Surrogate-model predictions

1. Mg3Sb2(10-11) (P-3m1)/Na2PtO2(001) (Immm): ML-estimated r2SCAN+rVV10 work of interfacial separation 0.9 J/m²